Surrogate-model predictions

| formula | theory | remark | work of separation [J/m²] |
|---|---|---|---|
| β-MoTe2(001)/cubic MgAu(110) interface | ML-predicted r2SCAN+rVV10 | - | 0.76 |
| cubic LaPd3(110)/tetragonal Cu2ZnSiTe4(103) interface | ML-predicted r2SCAN+rVV10 | this method failed a lab check: work of separation | 1.93 |
| rhombohedral BaSnF6(10-10)/cubic SrSe(100) interface | ML-predicted r2SCAN+rVV10 | - | 0.35 |
| Pm-3n Nb3Ge(100) on Im-3m Fe(110) | ML-predicted r2SCAN+rVV10 | - | 4.14 |
| hexagonal Pd2Si(0001)/cubic CoSi2(111) interface | ML-predicted r2SCAN+rVV10 | - | 2.96 |
| hexagonal Ti(0001)/hexagonal LaZn5(0001) interface | ML-predicted r2SCAN+rVV10 | - | 3.64 |
| P63/mmc Cr2AlC(10-10) on Pa-3 PdAs2(110) | ML-predicted r2SCAN+rVV10 | - | 1.75 |
| Ir(111)/Al2SiO5(001) (andalusite type) interface | ML-predicted r2SCAN+rVV10 | this method failed a lab check: a work of adhesion's change between two substrates | 1.11 |